Surrogate-model predictions

Within surrogate r2SCAN+rVV10, the Zr(0001)–W5Si3-structured Mo5Si3(101) interface (remark: this method has passed no lab check, and failed one on pairs that react) is found to have a W_sep of 4.38 J/m^2.